Estimates for ideal, clean interfaces

Y(0001) on B-ended ScB2(11−21) (aluminium diboride structure) by ML-estimated r2SCAN+rVV10 (remark: this method has passed no lab check, and failed one on pairs that react) → separation work 3.9 J/m²
CuAl2(211)/YCo5(11-21) interface by ML-estimated r2SCAN+rVV10 → ideal work of separation (W_sep) 3.8 J/m²
P63/mcm Hf5Ge3(10-11) on Pm-3m TlBr(110) by ML-estimated r2SCAN+rVV10 (remark: this method failed a lab check: work of separation) → ideal work of separation (W_sep) 1.2 J/m²
ZrH2(112)/Pd2Si(10-10) interface by ML-estimated r2SCAN+rVV10 → ideal work of separation (W_sep) 2.7 J/m²
Mg(0001)/MnPt(101) interface by ML-estimated r2SCAN+rVV10 → ideal work of separation (W_sep) 2.5 J/m²
Si(110)/La4Ti3O12(01-12) interface by ML-estimated r2SCAN+rVV10 → ideal work of separation (W_sep) 1.3 J/m²
LuS(100)/ferroelectric orthorhombic HfO2(100) interface by ML-estimated r2SCAN+rVV10 (remark: this method failed a lab check: work of separation) → ideal work of separation (W_sep) 1.3 J/m²
LaBr3(10-10)/ZrSe2(0001) interface by ML-estimated r2SCAN+rVV10 → ideal work of separation (W_sep) 0.2 J/m²